Neither calculated nor measured, every value below is a machine-learned model's estimate of what the named method would find. Some random noise has been added.

Here the minimum segregation energy (interface minus semiconductor interior, at the most favourable site) for the Sr5Ge3/SiGe(001) interface with one Pt atom in an interstitial position (remark: an idealized interface) is given by ML-r2SCAN as -1.99 eV.
What does ML-r2SCAN give for the best-site segregation energy (interface minus semiconductor interior) of substitutional Bi at the interface between Sc5Si3 and Ge(001) (remark: an idealized interface)? -2.1 eV.
As for Pd at an interstitial site at the plane of contact between SrGe and Si(110) (remark: an idealized interface), the segregation energy (minimum dopant energy over interface sites minus its energy within the semiconductor) with ML-r2SCAN comes out at -1.9 eV.
Checked the ML-r2SCAN minimum segregation energy (interface minus semiconductor interior, at the most favourable site) for the Se-on-Si substitution at the plane of contact between HfGe (FeB type) and Si(111) (remark: an idealized interface) and got -2.1 eV.
In this work, the bulk-to-interface segregation energy for a single Pt interstitial at the interface of Pt2Ge on Si(111) (remark: an idealized interface) at the ML-r2SCAN level is -1.3 eV.
Note on an interface between WNi4 (relaxed from COD 1523560) and Si(110) containing B substituting for Si (remark: an idealized interface): interfacial segregation energy with ML-r2SCAN is -1.3 eV.
If you need the segregation energy (dopant energy at the best interface site minus that inside the semiconductor) for In on the Si sublattice at the interface that Si(111) forms with Au (fcc) (remark: an idealized interface), ML-r2SCAN gives -2.2 eV.
